Crystal; Symmetry; Case; Theory; Remark; Result
C8H10BaN4O8; P-1; O vacancy, in the growth that favours it most; ML-r2SCAN with HSE06 band edges; further charges may be stable; defect formation energy E^f for a mid-gap Fermi level 1.37 eV
Sr3Nb4O8Te; #12; (001) face, from the bulk band edges; ML-HSE06; -; valence band maximum below the vacuum level 3.15 eV
Ti7Mn6NbPt; #166; -; ML-r2SCAN; -; plasma frequency 2.92 eV
C14H18N2OS; #2; interchange of one S atom and one H atom, charge: 0; ML-r2SCAN; -; E_f (close antisite pair) 1.40 eV